## La8SN3 (C2/m)
ML-r²SCAN+rVV10 results
lowest free-carrier plasma energy: 1.69 eV

## ordered Hf<sub>0.5</sub>Zr<sub>1.5</sub>Pt (P4mm)
ML-DFT-r2SCAN results
lowest free-carrier plasma energy: 4.42 eV

## Ni1 Pt1 Zn1 (Pm)
ML-DFT-r2SCAN results
lowest free-carrier plasma energy: 4.43 eV

## Ag3 Ru2 Sc3 (P-62m)
ML-DFT-r2SCAN results
lowest free-carrier plasma energy: 3.27 eV

## Ag3 Au6 Fe1 In6 Zn5 (R-3m)
ML-DFT-r2SCAN results
lowest free-carrier plasma energy: 4.11 eV

## Cu1 Pd7 Sb2 (I4/mmm)
ML-DFT-r2SCAN results
lowest free-carrier plasma energy: 4.84 eV

## Ba1 Ge1 Sr2 (Cmcm)
ML-DFT-r2SCAN results
lowest free-carrier plasma energy: 0.72 eV

## Ge6 Pt1 Si1 Sr4 (P3m1)
ML-DFT-r2SCAN results
lowest free-carrier plasma energy: 1.93 eV

## Ir1 Li1 Re1 Ru1 (Pmmm)
ML-DFT-r2SCAN results
lowest free-carrier plasma energy: 4.84 eV

## Ge1 N1 Ni1 (C2/m)
ML-DFT-r2SCAN results
lowest free-carrier plasma energy: 1.33 eV

## Cu1 Se5 Ta2 (Cmcm)
ML-r²SCAN+rVV10 results
lowest free-carrier plasma energy: 0.71 eV

## Fe6 S1 Tc1 (Pmm2)
ML-r²SCAN+rVV10 results
lowest free-carrier plasma energy: 2.25 eV

## HfZrBe4 (P6/mmm)
ML-DFT-r2SCAN results
lowest free-carrier plasma energy: 3.69 eV

## Fe2 Ir1 Ti2 (I4<sub>1</sub>/amd)
ML-DFT-r2SCAN results
lowest free-carrier plasma energy: 2.73 eV

## Ge4 Rh1 Ru2 Sb8 (Pmc2<sub>1</sub>)
ML-DFT-r2SCAN results
lowest free-carrier plasma energy: 1.07 eV

## Ge5 Ho2 Rh3 (C2/c)
ML-DFT-r2SCAN results
lowest free-carrier plasma energy: 1.93 eV